Estimates for ideal, clean interfaces

{"formula": "Zr2Si(001) [I4/mcm]/YNiBi(100) [F-43m]", "xc": "ML-r²SCAN+rVV10", "remark": "this method failed a lab check: work of separation", "separation work [J m-2]": 2.68}
{"formula": "CuAu(101) coating on rock salt-type TaC(110)", "xc": "ML-r²SCAN+rVV10", "remark": "this method has passed no lab check, and failed one on pairs that react", "ideal work of separation (W_sep) [J m-2]": 3.51}
{"formula": "Pm-3m MgPd(100) on P4/mbm Ta3B2(100)", "xc": "ML-r²SCAN+rVV10", "separation work [J m-2]": 4.56}
{"formula": "LiPd(10-11) [P-6m2]/YZn(110) [Pm-3m]", "xc": "ML-r²SCAN+rVV10", "separation work [J m-2]": 2.49}
{"formula": "Pr2O2Se(0001) [P-3m1]/NaErS2(0001) [R-3m]", "xc": "ML-r²SCAN+rVV10", "separation work [J m-2]": 0.55}
{"formula": "WC(10-11) [P-6m2]/Si3N4(10-10) [P31c]", "xc": "ML-r²SCAN+rVV10", "remark": "this method failed a lab check: work of separation", "separation work [J m-2]": 3.21}
{"formula": "PtGe2(101) [Pnnm]/NdS(100) [Fm-3m]", "xc": "ML-r²SCAN+rVV10", "separation work [J m-2]": 1.63}
{"formula": "HfB12(100) [Fm-3m]/MoGe2(101) [Pnma]", "xc": "ML-r²SCAN+rVV10", "separation work [J m-2]": 2.89}
{"formula": "TaC(100) [Fm-3m]/Pd3S(111) [Cmcm]", "xc": "ML-r²SCAN+rVV10", "separation work [J m-2]": 2.79}
{"formula": "I4mm BaSrTi2O6(110) [perovskite (100)] on P63/mmc CuScO2(11-20)", "xc": "ML-r²SCAN+rVV10", "separation work [J m-2]": 1.6}
{"formula": "Pm-3n Nb3Ge(110) on Pm-3m HoHg(110)", "xc": "ML-r²SCAN+rVV10", "separation work [J m-2]": 3.09}
{"formula": "P-421m BaTe3(100) on R-3 Y6WO12(11-20)", "xc": "ML-r²SCAN+rVV10", "separation work [J m-2]": 0.41}
{"formula": "RuAl(100) [Pm-3m]/LiO(11-20) [P6_3/mmc]", "xc": "ML-r²SCAN+rVV10", "remark": "this method failed a lab check: work of separation", "separation work [J m-2]": 4.18}
{"formula": "YSe(100) [Fm-3m]/Pd7Se2(001) [P2_1/c]", "xc": "ML-r²SCAN+rVV10", "separation work [J m-2]": 2.39}
{"formula": "Co(0001) coating on Fe2P-type Pd2Si(0001)", "xc": "ML-r²SCAN+rVV10", "remark": "this method has passed no lab check, and failed one on pairs that react", "ideal work of separation (W_sep) [J m-2]": 3.33}
{"formula": "Ti5Al2C3(0001) [R-3m]/SrF2(111) [Fm-3m]", "xc": "ML-r²SCAN+rVV10", "remark": "this method failed a lab check: work of separation", "separation work [J m-2]": 0.89}